Values estimated by a neural network for real and hypothetical materials (not calculations):

ML-r2SCAN predicts that trigonal Mn2Al4ZnGe2P3 (P-31m, #162) has a perceptual lightness L* of 71.7.

ML-r2SCAN+rVV10 with HSE06 band edges predicts that a film of C2/m Ni3Sn4(001) on C2/c Ba2ZnO3(001) (remark: this method failed a lab check) has a p-SBH of 2.99 eV.

ML-r2SCAN predicts that In4Rh5Ir (C2/m) has an elastic constant C13 of 135 GPa.

ML-r2SCAN + SOC predicts that orthorhombic NaY3O4Cl2 (Amm2, #38) has an electronic band gap at the r2SCAN+SOC level of 4.86 eV.